Estimates, from a fitted model

Columns: ML-estimated hardness [HV]; ML-estimated incompressibility [GPa]
CuEuLaTe$_{3}$ = 160, 38
SnSbPt = 647, 120
Ta$_{0.2}$Nb$_{0.8}$O$_{1.06}$ = 1400, 230
Zr$_{3}$HN = 900, 150
YCsS$_{2}$O$_{8}$ = 270, 33
Ti$_{2}$GeC$_{0.4}$Si$_{0.6}$ = 470, 150
MgCe$_{2}$Sn$_{2}$ (P4/mbm) = 320, 57
NdSn0.15Zn10.85 = 480, 80
Ta3C2 = 1300, 300
CuSbPbS₁.₂₆Se₁.₇₄ = 110, 35
Li2AlAu = 220, 69
Zr$_{6}$Sc$_{6}$Ni$_{15}$B$_{3}$Ir$_{5}$ = 900, 180
LaGe$_{2}$Rh$_{2}$ = 570, 110
Ta5B2Si = 2400, 260
CoCr$_{2}$B$_{2}$ = 1500, 250
AgYEuS$_{3}$ = 200, 58